1. LaAsSe3 (Pnma), (100)-oriented surface: ML-r2SCAN+rVV10 surface energy 0.46 J/m²
2. CrIr gate on a-HfO2: ML-r2SCAN (remark: a learned potential made the glass; this method failed a lab check) effective work function 4.35 eV
3. Ba2Sr2As3 (C2/m): ML-r2SCAN+rVV10 hole mass 1.31 m_e
4. MoVTi2B8 (R3m): ML-r2SCAN bulk modulus 279 GPa
5. Ge3TeSe2 (P2_1/m): ML-DD-RSH-CAM with spin-orbit coupling estimated band gap 0.48 eV
6. PtGe2/ZnO(10-10) metal-semiconductor junction: ML-r2SCAN interface energy 1.05 J/m²
7. Ni3Ti (P6_3/mmc): ML-r2SCAN shear modulus 104 GPa
8. potassium disulfide (Immm): ML-r2SCAN+rVV10 hole mass 2.23 m_e
9. TaZr8NaC8Sb2 (P3m1), neutral V_Na, Na-rich: ML-r2SCAN formation energy 0.27 eV
10. amorphous aluminum silicon strontium oxide (Al0.5Si0.31Sr0.19O1.56): ML-r2SCAN+rVV10 (remark: a learned potential made the glass) formation energy -3.19 eV/atom
11. Fe2Sc (P6_3/mmc), neutral V_Fe, Fe-rich: ML-r2SCAN formation energy 2.12 eV
12. Pt3Fe gate on a-Al2O3: ML-r2SCAN (remark: a learned potential made the glass; this method failed a lab check) effective work function 5.20 eV
13. Mg5Al5Ge2Au8 (P-4): ML-r2SCAN shear modulus 31.4 GPa
14. SnCuSbS4 (Imma): ML-r2SCAN estimated band gap 0.00 eV
15. erbium orthoborate (Pnma): ML-HSE06 (remark: 4f levels left out) estimated band gap 6.90 eV
16. Hf8U3Mn9N20 (C2/m): ML-r2SCAN plasma frequency 1.33 eV